compound  space group  system  method  activation energy for migration [eV]
tetragonal ordered Cd0.2Zn0.8O  I-4m2  interstitial oxygen diffusion, path: the easiest  ML-r2SCAN on a learned potential's paths  1.04
monoclinic AgCu2F6  C2/m  interstitial silver diffusion, path: the easiest  ML-r2SCAN on a learned potential's paths  0.19